Task: estimate the ML-r2SCAN with HSE06's shift result for amorphous ZrAlNbYO$_x$ (Zr:Al:Nb:Y = 65:14:12:9) (remark: a learned potential made the glass; this method failed a lab check).
Answer: estimated Tauc gap 4.6 eV